Neural-network predictions (not calculations):

[ML-r2SCAN+rVV10 with HSE06 band edges] I41/a SrMoO4(001) on I-4 ZnGa2S4(100): valence band offset ΔEv (positive if lower in ZnGa₂S₄) = -1.17 eV